# A fitted model's guesses for possibly hypothetical materials

We ran ML-r²SCAN on CsH2Ta3O9 in P-1 and found that its elastic stiffness constant C66 is 34.3 GPa.
We ran ML-r²SCAN+rVV10 on Y6Si2SbTe3 in C2/m and found that its elastic stiffness constant C66 is 36.4 GPa.
When KMg2SbP in P4/nmm is calculated with ML-r²SCAN, the elastic stiffness constant C66 is 22.7 GPa.
We ran ML-r²SCAN on CaAg2AlS4 in I-42m and found that its elastic stiffness constant C66 is 27.1 GPa.
When C12H16N2O2S in P-1 is calculated with ML-r²SCAN+rVV10, the elastic stiffness constant C66 is 7.0 GPa.
We ran ML-r²SCAN+rVV10 on AgPS4 in C2/c and found that its elastic stiffness constant C66 is 6.2 GPa.
We ran ML-r²SCAN on CaGa2S4 in P4122 and found that its elastic stiffness constant C66 is 23.4 GPa.
We ran ML-r²SCAN on Sr6SnPbSe2S6 in C2/m and found that its elastic stiffness constant C66 is 27.6 GPa.
We ran ML-r²SCAN on Y6GeC2Se3 in C2/m and found that its elastic stiffness constant C66 is 56.8 GPa.
We ran ML-r²SCAN+rVV10 on Si7H12O10PbS in P-1 and found that its elastic stiffness constant C66 is 10.9 GPa.
When C8H8Cl2N4Zn in Ccce is calculated with ML-r²SCAN+rVV10, the elastic stiffness constant C66 is 6.3 GPa.
When Cu2Ag3 in P4/nmm is calculated with ML-r²SCAN, the elastic stiffness constant C66 is 33.6 GPa.
When Sc7Cu2Se2 in Imm2 is calculated with ML-r²SCAN, the elastic stiffness constant C66 is 60.5 GPa.
We ran ML-r²SCAN on MnNi2ZnC in Pmmn and found that its elastic stiffness constant C66 is 64.4 GPa.
We ran ML-r²SCAN on YMnSi2 in P21/m and found that its elastic stiffness constant C66 is 70.4 GPa.
When CaPdGa3 in Cmcm is calculated with ML-r²SCAN, the elastic stiffness constant C66 is 42.7 GPa.
When Sc5Co4Zn in P4/mmm is calculated with ML-r²SCAN, the elastic stiffness constant C66 is 62.1 GPa.
When ordered Sr0.25Ba0.75Te in P4/mmm is calculated with ML-r²SCAN, the elastic stiffness constant C66 is 32.3 GPa.
We ran ML-r²SCAN+U on CaTi4Fe20O30 in Ama2 and found that its elastic stiffness constant C66 is 58.7 GPa.
We ran ML-r²SCAN on Ti6MoAl in P2/c and found that its elastic stiffness constant C66 is 49.5 GPa.
When La3Mg2AgAu2In in Amm2 is calculated with ML-r²SCAN, the elastic stiffness constant C66 is 37.5 GPa.
We ran ML-r²SCAN on PmP2O6Br in P43212 and found that its elastic stiffness constant C66 is 25.5 GPa.
When Rb3SrCoF7 in Pmn21 is calculated with ML-r²SCAN+U and HSE06, the elastic stiffness constant C66 is 19.2 GPa.
When Ca12P8WO11 in C2/m is calculated with ML-r²SCAN, the elastic stiffness constant C66 is 42.3 GPa.